Crystal & Functional & Remark & Work of separation [J m-2] \\
\hline
AsSe2 (2L) & ML-r2SCAN+rVV10 & this method failed a lab check & 0.30 \\
Bi2WSe6 (2L) & ML-r2SCAN+rVV10 & this method failed a lab check & 0.31 \\